Source of all values: a machine-learned model estimating the named method's output, not calculations or measurements. Some random noise has been added.

The ML-predicted HSE06 value of the binding energy (drop in energy from two distant neutral defects to one neutral pair) for an interstitial Pd atom next to the Cu_N substitutional defect in orthorhombic Si2N2O is about 4.0 eV.
For hafnon, HfSiO4 containing As at a site normally held by O and the Ru_i defect as nearest neighbours, the ML-predicted HSE06 binding energy (cost of moving the two defects far apart, all species neutral) is about 5.59 eV.
At the ML-predicted r2SCAN+rVV10 level, the relaxed separation work (lower of the values for leaving the impurity on the film or on the substrate) for Ir(111) bonded to GeO2(0001) (quartz structure) with 13.1 atoms of Cr per square nanometre in between (remark: this method failed a lab check: a work of adhesion's change between two substrates) is 1.9 J/m2.
The ML-predicted HSE06 number for the interstitial-to-cluster binding energy of a complex of one vacancy and two Be on adjoining lattice sites in Si with interstitial Ni attached (remark: all defects neutral) is about 2.0 eV.
In ML-predicted r2SCAN+rVV10, the work of separation (relaxed, with the impurity staying on whichever surface gives the lower energy) associated with Pd(001) on YOF(0001) (rhombohedral oxyfluoride structure) with 0.80 ML of F trapped beneath the film (remark: this method failed a lab check: a work of adhesion's change between two substrates) is about 0.77 J/m2.
We consider substitutional S on the Si site at the buried interface of Ta2C-covered Si(001) (remark: an idealized interface), for which the ML-predicted r2SCAN bulk-to-interface segregation energy is about -3.50 eV.
ML-predicted HSE06 pair binding energy for interstitial Pt as a nearest neighbour of Ni substituting for Ge in germanium (remark: all defects neutral): about 1.6 eV.
Question: For the Co interstitial trapped by the vacancy-dopant cluster GeV in silicon, what is the trap binding energy (last interstitial only, all species neutral, positive if trapped) in ML-predicted HSE06? Answer: about 4.17 eV.
For SiGe with a single B atom replacing Ge sitting right next to interstitial Cr, we find the ML-predicted HSE06 pair binding energy (neutral charge states, negative if unbound) to be 1.4 eV.
At the ML-predicted HSE06 level, the pair stabilization energy (energy saved by combining two neutral defects into a neutral complex) for the nearest-neighbour configuration of the Fe-on-Si substitution and interstitial H in SiGe (F-43m) is 2.2 eV.
Within the ML-predicted r2SCAN approximation, the dopant segregation energy for an interface between Zr and Ge(001) containing the Ag interstitial (remark: an idealized interface) takes the value -2.93 eV.
What does ML-predicted r2SCAN+rVV10 give for the work of separation after relaxation of an interface holding F at 13.5 atoms per nm² between Zn(0001) and HfSi(111) (FeB structure) (remark: this method has passed no lab check, and failed one on pairs that react)? 0.6 J/m2.
With exchange and correlation described by ML-predicted HSE06, the binding energy (energy released when two neutral defects form a neutral pair) for P occupying one Si site in the first coordination shell of an extra Na atom between lattice sites in Si (Fd-3m) is about 0.71 eV.
When interstitial Fe at the Lu3Si5/Ge(111) interface (remark: an idealized interface) is treated with ML-predicted r2SCAN, the segregation energy (minimum dopant energy over interface sites minus its energy within the semiconductor) is about -2.92 eV.
For one Hf atom in an interstitial position at the plane of contact between TaB (relaxed from COD 2310099) and SiGe(110) (remark: an idealized interface), the dopant segregation energy expected from ML-predicted r2SCAN is about -2.9 eV.
[ML-predicted r2SCAN] The best-site segregation energy (interface minus semiconductor interior) for substitutional Se at the interface between Al and Si(111) (remark: an idealized interface) is -1.4 eV.
If ML-predicted HSE06 is used for Ru on the Ge sublattice and an interstitial Ni atom side by side in SiGe, the resulting pair binding energy (energy of the isolated neutral defects minus that of the neutral pair) is 1.4 eV.
